Estimates for ideal, clean interfaces

tetragonal NbPd$_{3}$ (001)/tetragonal SrGa$_{4}$ (103) stack by ML-predicted r2SCAN+rVV10 -> work of separation 2.8 J/m²
pyrochlore Bi$_{2}$Ir$_{2}$O$_{7}$ (111)/bcc Li (110) stack by ML-predicted r2SCAN+rVV10 -> work of separation 3.26 J/m²
rhombohedral AlF$_{3}$ (11-20)/trigonal Te (10-10) stack by ML-predicted r2SCAN+rVV10 -> work of separation 0.22 J/m²
hexagonal CuS (0001)/cubic Ir (110) stack by ML-predicted r2SCAN+rVV10 -> work of separation 2.88 J/m²
cubic AuZn (111)/hexagonal Pt$_{2}$B (0001) stack by ML-predicted r2SCAN+rVV10 -> work of separation 3.13 J/m²
Al3Sc(111) on Mo2N(101) (anti-anatase structure) by ML-predicted r2SCAN+rVV10 (remark: this method has passed no lab check, and failed one on pairs that react) -> work of separation 3.22 J/m²
β-TeO$_{3}$ (10-11)/orthorhombic Si$_{2}$N$_{2}$O (010) stack by ML-predicted r2SCAN+rVV10 -> work of separation 3.36 J/m²
Ru (0001)/rock salt-type NaCl (110) interface by ML-predicted r2SCAN+rVV10 (remark: this method failed a lab check: a work of adhesion's change between two substrates) -> work of separation 0.66 J/m²
Fm-3m Co2FeAl(100) on Pm-3m UO3(100) by ML-predicted r2SCAN+rVV10 (remark: this method failed a lab check: work of separation) -> work of separation 2.25 J/m²
rhombohedral ScBO$_{3}$ (10-11)/rhombohedral Ga$_{2}$O$_{3}$ (01-12) stack by ML-predicted r2SCAN+rVV10 -> work of separation 1.32 J/m²
monoclinic Ni$_{3}$Sn$_{4}$ (001)/cubic LaRh$_{2}$ (100) stack by ML-predicted r2SCAN+rVV10 -> work of separation 2.7 J/m²
cubic LaPb$_{3}$ (100)/L12 ScRh$_{3}$ (100) stack by ML-predicted r2SCAN+rVV10 -> work of separation 3.19 J/m²
hexagonal TaSi$_{2}$ (10-11)/rhombohedral RbDyS$_{2}$ (0001) stack by ML-predicted r2SCAN+rVV10 (remark: this method failed a lab check: work of separation) -> work of separation 0.37 J/m²
tetragonal ZrSiS (001)/cubic MgTe$_{2}$ (100) stack by ML-predicted r2SCAN+rVV10 (remark: this method failed a lab check: work of separation) -> work of separation 0.33 J/m²
cubic Nb$_{3}$Pt (110)/cubic RuAl (110) stack by ML-predicted r2SCAN+rVV10 -> work of separation 4.71 J/m²
cubic CuI (110)/cubic FeSi (100) stack by ML-predicted r2SCAN+rVV10 -> work of separation 1.17 J/m²
perovskite KMgH$_{3}$ (100)/cubic ZnGa$_{2}$O$_{4}$ (110) stack by ML-predicted r2SCAN+rVV10 -> work of separation 0.86 J/m²
cubic Co$_{2}$MnSi (111)/monoclinic Zn$_{2}$V$_{2}$O$_{7}$ (110) stack by ML-predicted r2SCAN+rVV10 (remark: this method failed a lab check: work of separation) -> work of separation 1.99 J/m²
cubic LaPt$_{2}$ (110)/hexagonal MnAs (10-10) stack by ML-predicted r2SCAN+rVV10 -> work of separation 2.14 J/m²
hexagonal Ru (10-11)/rutile RuO$_{2}$ (100) stack by ML-predicted r2SCAN+rVV10 -> work of separation 3.06 J/m²
orthorhombic ScGe (111)/bcc K (100) stack by ML-predicted r2SCAN+rVV10 -> work of separation 0.66 J/m²
hexagonal YB$_{2}$ (11-20)/β′-NbRu (111) stack by ML-predicted r2SCAN+rVV10 -> work of separation 3.95 J/m²
orthorhombic IrGe (011)/rhombohedral PdCoO$_{2}$ (0001) stack by ML-predicted r2SCAN+rVV10 -> work of separation 3.95 J/m²
α-MoB (001)/β-MoTe$_{2}$ (001) stack by ML-predicted r2SCAN+rVV10 -> work of separation 1.19 J/m²